Crystal; Space group; Method; Predicted band gap [eV]
Li2Al2CrSbO8; Cm; ML-r2SCAN+U; 3.1
Ge4BaTeO12; P2_1; ML-DFT (r2SCAN); 3.2
YSiRh4C; P4_2/mnm; ML-DFT-PBEsol; 0.0
V5Ru4Ir; P4/mmm; ML-DFT (r2SCAN); 0.0
zirconium palladium boride ZrPd3B; Pm-3m; ML-DFT-PBEsol; 0.0
PdV3Zn2; P4/mmm; ML-DFT (r2SCAN); 0.0
AgP2 (silver diphosphide); P2_1/c; ML-r2SCAN+rVV10; 0.8
AlGa3SnAu intermetallic; P422; ML-DFT (r2SCAN); 0.0